Machine-learning estimates, not calculations

Calculations on Li on Zn's site next to interstitial Cu in zinc-blende ZnSe (F-43m) with surrogate HSE06 yield a binding energy of the complex (positive means attraction) for neutral pair from neutral constituents of 3.12 eV.
Calculations on Sn incorporated on the Ge sublattice neighboring Co incorporated on the Ge sublattice in zincblende Si₀.₅Ge₀.₅ (compositionally ordered alloy) with estimated HSE06 yield a binding energy of the complex (positive means attraction) for Co_Ge′ + Sn_Ge× → (Co_Ge-Sn_Ge)′ of 0.07 eV.
Calculations on Nb incorporated on the Ga sublattice neighboring F incorporated on the O sublattice in beta-gallium oxide (C2/m, #12) with ML-predicted HSE06 yield a binding energy of the complex (positive means attraction) for neutral pair from neutral constituents of 0.02 eV.
With estimated HSE06, we obtain for an interstitial N atom neighboring In incorporated on the Hf sublattice in monoclinic hafnium oxide (remark: shallow levels aren't counted) a triple donor level (3+/2+) above Ev of 0.12 eV.